# Learned estimates of DFT results

ML-r²SCAN predicts that RbInMo2O8 [Pnma] has a mean electron effective mass of 5 electron masses.
ML-r²SCAN gives La3NiGaS7 [P63] a mean electron effective mass of 8 electron masses.
ML-r²SCAN gives RbVSn2AsPb8S15 [C2/m] a mean electron effective mass of 1.6 electron masses.
ML-r2SCAN+U+rVV10 predicts that KAgFeBr4 [P21] has a mean electron effective mass of 15 electron masses.
ML-r2SCAN+rVV10 predicts that Zr12H20Se5N16O5 [P1] has a mean electron effective mass of 2.3 electron masses.
ML-r2SCAN+rVV10 predicts that CaMnAu2I2Cl16 [I422] has a mean electron effective mass of 3 electron masses.
ML-r²SCAN gives Sn2TaNb(PO4)6 [R3] a mean electron effective mass of 8 electron masses.
ML-r²SCAN predicts that LaZnTeO6 [P2/c] has a mean electron effective mass of 7 electron masses.
ML-r2SCAN+rVV10 gives C18H18Cl2As2O2 [P-1] a mean electron effective mass of 4 electron masses.
ML-r²SCAN predicts that Ca2Mn3Be3O8 [C2/m] has a mean electron effective mass of 0.5 electron masses.
ML-r2SCAN+rVV10 predicts that InZn2SbSe5 [Pm] has a mean electron effective mass of 0.3 electron masses.
ML-r²SCAN predicts that Na3AlCr2S6 [C2/m] has a mean electron effective mass of 2.2 electron masses.
ML-r2SCAN+U predicts that LaTi11O20 [P-1] has a mean electron effective mass of 10 electron masses.
ML-r²SCAN predicts that Sr3LaV3O12 [Cm] has a mean electron effective mass of 5 electron masses.
ML-r²SCAN predicts that NaLi3Ag4F8 [Ibca] has a mean electron effective mass of 0.6 electron masses.
ML-r2SCAN+rVV10 gives Li2AgBr2Cl [Cmc21] a mean electron effective mass of 0.5 electron masses.